ML-r²SCAN gives a V_O (q = 0) center in monoclinic SrSiTeO6 [C2/c] (oxygen-rich environment) a formation energy of 2.9 eV. ML-r²SCAN gives a V_O (q = 0) center in tetragonal Hf2SnO2 [I4/mmm] (oxygen-rich environment) a formation energy of 5.6 eV. ML-r²SCAN predicts that a neutral S vacancy in ZnGa2S4 [Fd-3m] (S-rich) has a formation energy of 3.0 eV. ML-r²SCAN gives a neutral Pt vacancy in NbRhPt3 [Cmcm] (Pt-rich) a formation energy of 1.6 eV. ML-r²SCAN gives a neutral La vacancy in LaNi2B6 [Immm] (La-rich) a formation energy of 4.0 eV. ML-r²SCAN predicts that a V_Mn (q = 0) center in cubic HfScMnIr [F-43m] (manganese-rich environment) has a formation energy of 0.3 eV. ML-r²SCAN predicts that a V_Co (q = 0) center in tetragonal Hf4Co [I4/m] (cobalt-rich environment) has a formation energy of 1.7 eV. ML-r²SCAN gives a V_Mg (q = 0) center in tetragonal Mg2Rh2AgZn5 [P4/mbm] (magnesium-rich environment) a formation energy of 1.8 eV. ML-r²SCAN predicts that a V_Ca (q = 0) center in cubic Ca3Mg2Si2Bi3Au5 [F-43m] (calcium-rich environment) has a formation energy of 2.8 eV. ML-r²SCAN predicts that a neutral O vacancy in Li2NbAlO4 [P4mm] (O-rich) has a formation energy of 6.3 eV. ML-r2SCAN+rVV10 predicts that a V_Ni (q = 0) center in tetragonal Tl5Ni4Se4 [I4/m] (nickel-rich environment) has a formation energy of 0.2 eV. ML-r²SCAN predicts that a neutral Ge vacancy in GePt [Cmcm] (Ge-rich) has a formation energy of 0.6 eV. ML-r2SCAN+rVV10 gives a V_Hf (q = 0) center in orthorhombic La2HfSe5 [Pnma] (hafnium-rich environment) a formation energy of 6.4 eV. ML-r²SCAN predicts that a neutral Ti vacancy in Ti14S5 [Pnma] (Ti-rich) has a formation energy of 1.2 eV. ML-r²SCAN gives a V_Se (q = 0) center in rhombohedral NaCeSeS [R3m] (selenium-rich environment) a formation energy of 4.7 eV. ML-r²SCAN predicts that a V_Co (q = 0) center in orthorhombic Ta4CoC2 [Cmcm] (cobalt-rich environment) has a formation energy of 2.0 eV. ML-r²SCAN predicts that a neutral Co vacancy in Co3NiPt5 [I4mm] (Co-rich) has a formation energy of 1.4 eV. ML-r2SCAN+rVV10 predicts that a neutral Ag vacancy in SrAgScSe3 [C2/m] (Ag-rich) has a formation energy of 0.1 eV. ML-r²SCAN predicts that a V_Se (q = 0) center in rhombohedral Sr3SnSeTe3 [R3m] (selenium-rich environment) has a formation energy of 4.3 eV. ML-r²SCAN gives a neutral La vacancy in LaRuIn6 [P4/mmm] (La-rich) a formation energy of 3.0 eV. ML-r²SCAN gives a V_O (q = 0) center in rhombohedral CsZnAsO4 [R3] (oxygen-rich environment) a formation energy of 2.6 eV. ML-r2SCAN+rVV10 predicts that a V_C (q = 0) center in antiperovskite Y3AlC (carbon-rich environment) has a formation energy of 1.5 eV. ML-r²SCAN gives a V_O (q = 0) center in orthorhombic ZnPd2AuO6 [Cmmm] (oxygen-rich environment) a formation energy of 1.4 eV. ML-r²SCAN predicts that a neutral Ru vacancy in LaRu2Ba2B [P4/mmm] (Ru-rich) has a formation energy of 1.2 eV. ML-r²SCAN predicts that a neutral Se vacancy in LaSeF [P4/nmm] (Se-rich) has a formation energy of 3.9 eV. ML-r²SCAN gives a neutral O vacancy in LaPtPO [C2/c] (O-rich) a formation energy of 5.7 eV. ML-r2SCAN+U predicts that a v_Sr (q = 0) center in orthorhombic SrV6O11 [Cmcm] (strontium-rich environment) has a formation energy of 5.6 eV. ML-r²SCAN predicts that a neutral Co vacancy in Ni3Co4Al [P4/mmm] (Co-rich) has a formation energy of 1.5 eV. ML-r²SCAN gives a neutral O vacancy in Cu3TaO4 [P-43m] (O-rich) a formation energy of 4.0 eV. ML-r²SCAN predicts that a V_Ga (q = 0) center in monoclinic Ga6S7 [P2_1/m] (gallium-rich environment) has a formation energy of 0.1 eV. ML-r²SCAN gives a V_N (q = 0) center in trigonal Ca2ThZrN4 [P-3m1] (nitrogen-rich environment) a formation energy of 3.1 eV. ML-r²SCAN predicts that a neutral O vacancy in Na2Ti4O9 [C2/m] (O-rich) has a formation energy of 5.5 eV.